Surrogate-model predictions

Crystal; Method; Remark; Interfacial work of separation [J m⁻²]
TmIn₃(110)/Pd₂₀Te₇(112̄0) stack; estimated r2SCAN+rVV10; -; 2.59
Ru₂Si(100)/Sr₃GeO(100) stack; estimated r2SCAN+rVV10; this method failed a lab check: work of separation; 2.24